{"compound": "Cs₃MgSi₉H₁₇", "space_group": "P6₃", "system": "substitutional K on the H site", "method": "ML-r²SCAN with HSE06 band edges", "remark": "further charges may be stable", "(+1/0) defect level above the top of the valence band [eV]": 0.98}
{"compound": "La₂Hf₂O₇ (110) with a WN (101̄0) overlayer", "method": "ML-r²SCAN+rVV10", "remark": "this method failed a lab check", "W_sep [J m-2]": 1.09}